| formula | theory | free energy of segregation to grain boundaries [eV] |
|---|---|---|
| F dissolved in Au at 550 K | ML-r2SCAN meta-GGA | -0.46 |
| Pd dissolved in W at 550 K | ML-r2SCAN meta-GGA | -1.51 |
| Au dissolved in Pt at 650 K | ML-r2SCAN meta-GGA | -0.16 |
| In dissolved in Au at 700 K | ML-r2SCAN meta-GGA | -0.24 |
| N dissolved in Pd at 850 K | ML-r2SCAN meta-GGA | -0.32 |
| Tl in Cu at 700 K | ML-r2SCAN meta-GGA | -0.73 |
| P in Mo at 800 K | ML-r2SCAN meta-GGA | -1.77 |
| Pb dissolved in Ag at 400 K | ML-r2SCAN meta-GGA | -0.34 |
| Ga dissolved in Cu at 900 K | ML-r2SCAN meta-GGA | -0.22 |
| Ba in Al at 850 K | ML-r2SCAN meta-GGA | -2.20 |
| Na dissolved in Ag at 650 K | ML-r2SCAN meta-GGA | -0.25 |
| V dissolved in Al at 600 K | ML-r2SCAN meta-GGA | -0.22 |